Read every value below as a machine-learned estimate of what the stated method would give, not as a calculation or measurement. Some random noise has been added.

Method: ML-predicted DFT (r2SCAN); property: segregation energy (energy change on moving the dopant from inside the semiconductor to its most stable interface site); structure: hafnium disilicide (C49) on SiGe(001) with an extra cobalt atom between lattice sites at the interface (remark: an idealized interface); value: -2.7 eV.
Using ML-predicted DFT (r2SCAN), we find that the interfacial dopant segregation energy for thallium on germanium(001) with a single zinc atom replacing Ge at the interface (remark: an idealized interface) is -0.5 eV.
If ML-predicted r2SCAN+rVV10 is used for iridium(111) on PtCoO2(11-20) with a sheet density of 1.2e15 manganese atoms per cm² trapped beneath the film (remark: this method has passed no lab check, and failed one on pairs that react), the resulting relaxed work of separation is 4.5 J/m^2.
[ML-predicted hybrid DFT (HSE06)] The E<sub>b</sub> for neutral pair from neutral constituents (isolated defects minus complex) for a vacancy–Pd defect pair (Va<sub>Mo</sub>–Pd<sub>i</sub>) in molybdenite (MoS<sub>2</sub>) (#194) is 3.3 eV.
Next is hydrogen at an interstitial site at an interface site in the zirconium monosilicide (FeB type)/germanium(001) stack (remark: an idealized interface), where ML-predicted DFT (r2SCAN) puts the dopant segregation energy (best interface site relative to the semiconductor interior, negative if the interface is preferred) at -0.9 eV.
The table lists the ML-predicted hybrid DFT (HSE06) pair binding strength (energy by which the neutral pair lies below its separate neutral constituents) for the first-neighbour pair formed by one zinc atom adsorbed on the sheet and a single S vacancy in 1L-MoS2 as about 2.6 eV.
The work of adhesion (energy per area to part the interface into relaxed surfaces, leaving the impurity where the energy is lower) obtained with ML-predicted r2SCAN+rVV10 for a film of tin(100) on α-cristobalite-type silica(111) with 4.8 atoms/nm² of nitrogen at the interface (remark: this method failed a lab check: a work of adhesion's change between two substrates) is 0.9 J/m^2.
System: the interface between rhodium(111) and PtCoO2(11-20) containing 5.2e14 atoms/cm² of boron (remark: not checked against measurements); functional: ML-predicted DFT (r2SCAN); work of separation (relaxed separated slabs minus the joined interface, per unit area, with the impurity on its preferred side): 2.67 J/m^2.
If you need the work of separation after relaxation for an interface holding 1.12 ML of boron between tin(100) and Hf-ended strontium hafnate (101) (remark: not checked against measurements), ML-predicted DFT (r2SCAN) gives about 0.7 J/m^2.
For a system consisting of Sn on N's site next to interstitial Mn in Si2N2O (Cmc21), the ML-predicted hybrid DFT (HSE06) pairing energy for neutral pair from neutral constituents (energy cost of separating the pair) is 5.2 eV.
Turning to a film of gold(111) on O-ended PtCoO2(0001) with nitrogen at 0.14 monolayer coverage at the interface (remark: this method has passed no lab check, and failed one on pairs that react), the ML-predicted r2SCAN+rVV10 work of separation after relaxation amounts to 1.55 J/m^2.
Q: What is the ML-predicted DFT (r2SCAN) best-site segregation energy (interface minus semiconductor interior) for sodium at an interstitial site at the boundary between silicon(110) and a film of Pt7Cu (remark: an idealized interface)? A: about -1.8 eV.
ML-predicted hybrid DFT (HSE06) puts the binding energy (> 0 is attractive) for neutral defects for the Ti-Li pair (Ti$_\text{Si}$–Li$_\text{i}$) in diamond cubic Si at 1.0 eV.
System: V_{C}–Pd_{i} in 4H-silicon carbide; functional: ML-predicted hybrid DFT (HSE06); binding energy (positive if they attract) (between neutral defects): 6.3 eV.
Based on ML-predicted DFT (r2SCAN), the segregation energy (final minus initial energy as the dopant leaves the semiconductor interior for the best interface site) for an interstitial zirconium atom at the plane of contact between PtIn2 (relaxed from COD 9009697) and silicon(001) (remark: an idealized interface) is estimated at -2.8 eV.
Evaluating the pair binding energy (positive means attraction) for neutral defects for Sr on Ge's site next to interstitial W in zinc-blende SiGe (F-43m, an ordered alloy) with ML-predicted hybrid DFT (HSE06) gives 2.1 eV.
